Surrogate-model predictions for possibly hypothetical materials (not simulated directly)

When the O vacancy (V(O)) in monoclinic RuSr2IO6 (Cm) is calculated with ML-DFT-HSE06 (remark: further charges may be stable), the acceptor ionization energy (0/1-) is 1.33 eV.
When ML antimonene in contact with Nb2CS2 is calculated with ML-r2SCAN+rVV10, the unrelaxed work of separation W_sep is 0.30 J m⁻².
When orthorhombic Tl15PO13 (Imm2) is calculated with ML-DFT-r2SCAN, the static relative permittivity is 20.9.
We ran an ML model of a dielectric-dependent hybrid + SOC on BiGaO3/sodium antimonate on YLuO3(001) (remark: this method failed a lab check) and found that its valence-band offset (first layer minus the second layer) is 1.32 eV.
We ran ML-r2SCAN+rVV10 on ML antimonene in contact with titanium diselenide and found that its unrelaxed work of separation W_sep is 0.26 J m⁻².
When amorphous Zn38Si32Sr16Zr14 oxide is calculated with ML-r2SCAN with HSE06's shift (remark: a learned potential made the glass; this method failed a lab check), the predicted Tauc optical gap is 4.76 eV.
We ran ML-DFT-r2SCAN on cubic Zn2MgNa3P3 (F-43m) (remark: without LO-TO splitting) and found that its top zone-centre optical mode is 336 cm^-1.
When Ba2Au4In2Ga (I4/mmm) is calculated with ML-DFT-r2SCAN, the E_form is -0.58 eV atom⁻¹.
When the neutral N vacancy (V(N)) in monoclinic Hf4DyN6 (C2/m) (at the N-rich extreme) is calculated with ML-DFT-r2SCAN, the formation energy is 4.18 eV.
We ran ML-r2SCAN+rVV10 on amorphous Al0.56Hf0.4La0.04O1.7 (remark: a learned potential made the glass) and found that its formation energy relative to the pure elements is -3.47 eV atom⁻¹.
We ran ML-HSE06 + SOC on indium phosphide/Ga0.875In0.125Sb on InP(001) (remark: this method failed a lab check) and found that its conduction-band offset (second layer minus the first layer) is 0.45 eV.
When tetragonal SrNa2GeS4 (I-42m) is calculated with ML-r2SCAN and r2SCAN+rVV10, the static relative permittivity is 9.9.
When amorphous Ba0.57Ti0.43O1.43 is calculated with ML-r2SCAN+rVV10 (remark: a learned potential made the glass), the mass per unit volume is 4.77 g/cm³.
When tetragonal CaMoPAl2 (I-4m2) is calculated with ML-DFT-r2SCAN, the plasma frequency is 3.54 eV.
We ran ML-r2SCAN+rVV10 on monoclinic C8H8CoN4O2S2 (P21/c) (remark: without LO-TO splitting) and found that its top zone-centre optical mode is 3434 cm^-1.
We ran ML-r2SCAN+rVV10 on orthorhombic dinickel silicide (001) on trigonal SrMg2Bi2 (0001) (remark: this method failed a lab check) and found that its ideal work of separation is 1.82 J m⁻².
We ran ML-r2SCAN+rVV10 on monoclinic Sc4As2S3 (Cm) and found that its predicted Eg is 0.03 eV.
When an indium (101) coating on lithium niobate (11−20) (lithium niobate structure) is calculated with ML-r2SCAN+rVV10 with HSE06 band edges, the n-type Schottky barrier is 0.58 eV.
When monoclinic Sn2Ag4MgBaSe8 (P21/c) is calculated with ML-DFT-r2SCAN, the ε_elec from r2SCAN is 7.58.
We ran an ML model of a learned potential on amorphous SiTaYOxNy (Si:Ta:Y = 69:24:7, O:N = 82:18) and found that its density (d) is 3.88 g/cm³.
When the (001) surface of InHf2Ga3 (Amm2) is calculated with ML-DFT-r2SCAN, the surface energy γ is 1.14 J m⁻².
When Hf3Pd4P3 (Pnma) is calculated with ML-DFT-r2SCAN, the predicted Eg is 0.00 eV.
We ran an ML model of a learned potential on amorphous Ga11Sb45Se31Si5Te8 and found that its density (d) is 5.34 g/cm³.
When face-centered cubic silver (111) on trigonal magnesium chloride (0001) is calculated with ML-r2SCAN+rVV10 (remark: this method failed a lab check), the ideal work of separation is 0.30 J m⁻².